These calculated values have been blurred a little, so none is exact

quartz-type GeO2, Br_int, q = +1 by approximate HSE06 → long-range migration barrier (along [0 0 1]) 1.15 eV
monoclinic ZrO2 [P21/c], Y occupying one Zr site adjacent to Y substituting for Zr by approximate HSE06 (remark: the host may rearrange around Y_Zr–Y_Zr(+1); the host may rearrange around Y_Zr(+1)) → binding energy (positive if they attract) (Y_Zr(0) + Y_Zr(+1) → Y_Zr–Y_Zr(+1)) 1.46 eV
monoclinic HfO2, Ca on Hf's site next to Zr on Hf's site by approximate HSE06 (remark: the host may rearrange around Ca_Hf–Zr_Hf(0); the host may rearrange around Ca_Hf(0)) → binding energy with pair and constituents neutral -0.19 eV
h-BN [P63/mmc], aluminum at a boron site paired with boron substituting for nitrogen by approximate HSE06 (remark: Al_B–B_N(+3) may not be converged) → transition level above valence band (+3/+2) 0.71 eV
wurtzite AlN, Al monovacancy next to substitutional Hf on the Al site by approximate HSE06 (remark: v_Al can rearrange into a lower defect) → binding energy in the neutral charge state 3.66 eV
wurtzite GaN, complex of Li substituting for Ga and the Al-on-Ga substitution at nearest-neighbour separation by approximate HSE06 → ε(0/-1) referenced to the valence band edge 0.39 eV
HfSiO4 [I41/amd], N on O's site next to Ti on Hf's site by approximate HSE06 → ε(-2/-3) − E_V 7.55 eV
diamond cubic Si, Ga_Si-Sn_Si pair by approximate HSE06 (remark: Ga_Si–Sn_Si(+1) may not be converged) → transition level for +1/0 relative to the VBM -0.23 eV
4H-SiC, Ga on Si's site next to Sc on Si's site by approximate HSE06 → binding energy of the pair in charge state -2 0 eV
zinc-blende GaAs, Ga_As-O_As pair by approximate HSE06 (remark: at or just beyond a band edge in HSE06) → +2/+1 ionization level above the VBM -0.36 eV
α-Al2O3, nearest-neighbor pair of an O vacancy and a Hf_Al substitution by approximate HSE06 → charge-neutral pair binding energy 2.2 eV
zinc-blende InP, Sn_In-V_In complex by approximate HSE06 (remark: Sn_In–v_In(0) can rearrange into a lower defect; Sn_In–v_In can rearrange into a lower defect; v_In(0) can rearrange into a lower defect; the host may rearrange around v_In(0); v_In can rearrange into a lower defect) → E_B (neutral) 1.09 eV
CaF2 [Fm-3m], missing F atom beside the F vacancy by approximate HSE06 → complex binding energy for total charge -1 0.46 eV
zinc-blende ZnSe, Sn interstitial in the 0 charge state by approximate r2SCAN → migration barrier (in all three dimensions) 0.16 eV
zinc-blende SiGe, nearest-neighbor pair of substitutional C on the Si sublattice and C at a Si site, an ordered alloy by approximate HSE06 (remark: C_Si–C_Si can rearrange into a lower defect; C_Si(0) can rearrange into a lower defect) → binding energy for all-neutral constituents -0.22 eV
beta-Ga2O3 [C2/m], complex of a H_i interstitial and an extra, interstitial oxygen atom by approximate HSE06 → binding energy (positive if they attract) (H_i(+1) + O_i(+1) → H_i–O_i(+2)) 0.04 eV
Mo [Im-3m], In on the Mo site paired with a Mo vacancy, bcc by approximate r2SCAN → activation energy for migration (in all three dimensions) 1.54 eV
InGaZnO4 [P2/m], F_O-Mg_Zn complex, an ordered alloy by approximate HSE06 → binding energy (positive if they attract) (Fermi level at mid-gap) 0.04 eV
α-quartz SiO2, complex of the N-on-O substitution and B substituting for Si at nearest-neighbour separation by approximate HSE06 (remark: B_Si–N_O(+3) may not be converged; the host may rearrange around B_Si–N_O(+3)) → binding energy (positive if they attract) (B_Si(+1) + N_O(+1) + h⁺ → B_Si–N_O(+3)) 2.82 eV